Approximate values from a learned model (not calculations)

When Ba2V2TeO10 (Pbca) is calculated with ML-r2SCAN meta-GGA, the static k value is 13.3.

When the NiSb/Si (111) contact is calculated with ML-r²SCAN with HSE06 band edges (remark: this method failed a lab check), the n-type Schottky barrier is 0.56 eV.

We ran ML-r2SCAN meta-GGA on cubic Ca10Ni3S16Se8Zn5 (No. 216) and found that its formation enthalpy is -1.37 eV per atom.

We ran ML-RPBE on the (100) surface plane of cubic CrGeMn2 (No. 216) and found that its Ead of N using RPBE is -1.02 eV.

We ran ML-GGA-PBEsol on the (21-30) surface plane of hexagonal CaRh (No. 194) and found that its WF is 2.97 eV.

When the InAlAs2–amorphous Si0.9B0.1O1.95 interface is calculated with ML-r²SCAN with hybrid band edges, after melting in r²SCAN (remark: this method failed a lab check), the conduction band offset (CBO, the insulator relative to the semiconductor) is 3.52 eV.

When triclinic CuF2MgO8P2Pd (No. 2) is calculated with ML-r²SCAN+U, the conduction-band effective mass is 7.9 m0.

We ran ML-HSE06+D3 on tetragonal AlNaTe2 (No. 122) and found that its high-frequency dielectric constant is 5.20.

We ran ML-G0W0 with spin-orbit coupling on hexagonal O19Ta7Tb (No. 188) (remark: 4f levels left out) and found that its estimated energy gap is 5.05 eV.

When trigonal Al6C5Ca2Zr10 (No. 164) is calculated with ML-r2SCAN meta-GGA, the formation enthalpy is -0.63 eV per atom.

When orthorhombic C4Lu7Na5Ru2S4 (No. 44) is calculated with ML-r2SCAN meta-GGA, the intraband plasma frequency is 2.35 eV.

When the (10-11) surface of CrSbO3 (P-31m) is calculated with ML-r2SCAN meta-GGA, the ionization energy is 5.16 eV.